A fitted model's guesses for materials that may not exist (not calculations)

CGeLa2N2O4 (space group No. 2) by ML-DFT (r2SCAN) => high-frequency relative permittivity 3.92
CsK2Sb (space group No. 225), aluminum-for-antimony substitution (AlSb) by ML-hybrid DFT (HSE06) (remark: further charges may be stable) => donor level (+/0) above Ev 0.56 eV
SiHf4Se8 (space group R-3m), (01-15) surface by an ML model of the study of adsorption in HSE06+D4 (starting from r2SCAN's structures) => HSE06-D4 adsorption energy of OH -1.47 eV
K2Mg2S2Se (space group No. 12) by ML-r2SCAN+rVV10 => hole mass 1.60 m₀